## Sc2AsP5Ir8 (R-3m)
ML-r2SCAN results
DOS at the Fermi level: 0.324 per eV per atom